1. CdMg2O8V2 (#64), diffusion of interstitial Mg, ion charge: 1, path: the easiest: ML-HSE06 on a learned potential's paths diffusion barrier 0.9 eV
2. pyrochlore lanthanum zirconium oxide, diffusion of interstitial O, ion charge: -2, path: the easiest: ML-r²SCAN on a learned potential's paths diffusion barrier 2.1 eV
3. PbSn3Te4 (Pm-3m), Sn migration by the vacancy mechanism, charge: 2, path: the easiest: ML-r²SCAN+rVV10 on a learned potential's paths diffusion barrier 1.3 eV
4. C5H4Cl2N2O (#33), diffusion of interstitial Cl, ion charge: 2, path: the easiest: ML-HSE06 on a learned potential's paths diffusion barrier 0.5 eV
5. Mg6O8Zr (#225), diffusion of interstitial Mg, ion charge: 2, path: the easiest: ML-HSE06 on a learned potential's paths diffusion barrier 2.7 eV
6. Ga7InP8 (F-43m), In migration by the interstitial mechanism, charge: 3, path: the easiest: ML-r²SCAN on a learned potential's paths diffusion barrier 0.9 eV
7. ordered GaSb0.25As0.75 (#215), Ga vacancy hopping, ion charge: 3, path: the easiest: ML-HSE06 on a learned potential's paths diffusion barrier 1.7 eV
8. O5TiZn3 (#51), Zn vacancy hopping, ion charge: 3, path: the easiest: ML-HSE06 on a learned potential's paths diffusion barrier 0.5 eV
9. Mo3Ge2 (P4/mbm), Mo migration by the interstitial mechanism, path: the easiest: ML-r²SCAN on a learned potential's paths diffusion barrier 0.7 eV
10. SrTa2O6 (P-31m), Sr migration by the interstitial mechanism, charge: 2, path: the easiest: ML-HSE06 on a learned potential's paths diffusion barrier 1.4 eV
11. Na8Nb7O24Ta (#146), diffusion of interstitial Na, ion charge: 1, path: the easiest: ML-r²SCAN on a learned potential's paths diffusion barrier 0.7 eV
12. As2AuCs3K2 (#166), diffusion of interstitial K, path: the easiest: ML-HSE06 on a learned potential's paths diffusion barrier 0.2 eV
13. PdRh3 (#221), Rh vacancy hopping, path: the easiest: ML-r²SCAN on a learned potential's paths diffusion barrier 1.5 eV
14. CaHfTe6Y2 (#12), Y vacancy hopping, ion charge: 1, path: the easiest: ML-r²SCAN on a learned potential's paths diffusion barrier 1.5 eV
15. CsErCdTe3 (Cmcm), Cd migration by the vacancy mechanism, charge: 1, path: the easiest: ML-r²SCAN on a learned potential's paths diffusion barrier 1.2 eV
16. manganese(II) aluminate (#227), diffusion of interstitial Mn, ion charge: 2, path: the easiest: ML-r²SCAN on a learned potential's paths diffusion barrier 1.0 eV
17. Eu2MnO4 (I41/acd), Eu migration by the interstitial mechanism, charge: 2, path: the easiest: ML-HSE06 on a learned potential's paths diffusion barrier 1.4 eV
18. LaFe3Sn14 (P-62m), La migration by the vacancy mechanism, path: the easiest: ML-r²SCAN on a learned potential's paths diffusion barrier 2.5 eV
19. B3CsS5 (#19), diffusion of interstitial Cs, ion charge: 3, path: the easiest: ML-r²SCAN+rVV10 on a learned potential's paths diffusion barrier 0.4 eV
20. Au2Mn9SeTi4Y2 (#99), diffusion of interstitial Au, path: the easiest: ML-r²SCAN on a learned potential's paths diffusion barrier 0.6 eV
21. dicesium oxide (#62), O vacancy hopping, ion charge: 3, path: the easiest: ML-HSE06 on a learned potential's paths diffusion barrier 0.6 eV
22. Ba2S6ScTa (#14), diffusion of interstitial Ta, ion charge: 2, path: the easiest: ML-r²SCAN on a learned potential's paths diffusion barrier 1.4 eV
23. scandium orthoniobate (#12), O vacancy hopping, ion charge: -2, path: the easiest: ML-HSE06 on a learned potential's paths diffusion barrier 0.7 eV
24. CaCu2P2 (P4/nmm), Ca migration by the interstitial mechanism, path: the easiest: ML-r²SCAN+rVV10 on a learned potential's paths diffusion barrier 0.8 eV